Estimates, from a fitted model

For each compound: ML-estimated θ_D [K]; ML-estimated thermal conductivity [W/(m K)]; ML-estimated modulus of rigidity [GPa]
Pt3W | 298 23 123
Er2Fe3Si5 | 444 4.5 82
CdRh | 289 90 55
ErCoBr3S | 158 1.1 11.5
CeIrSi2Sn4 | 241 12 42.0
BrGePd2 | 180 15 19.8
La5PtTa | 146 0.71 16.6
Zn2Sn | 250 51 25.6
LuSe4Sn | 185 1.3 19.5
BaPt2Sn2 (P21/m) | 178 15 26.2
In2Pb | 104 21 8.4
Ga2Sb | 215 29 24.0
Au0.21Pd0.79Te2 | 204 13 25.7
CuFeMgPd3 | 316 42 56
AuCu5Si | 303 59 49.3
Ta0.94Ho0.06 | 256 24 66
Co0.97Fe1.03WGa | 359 6.8 85
CoFeGeNi | 348 25 53
HfP2Au | 282 12 55
Li2Pt3Si | 271 39 57
Ca0.9La0.1 | 215 37 9.1
GaHf3 | 262 12 59
KO4Pt3 | 292 6.8 54
AlDy2O6V | 497 3.9 89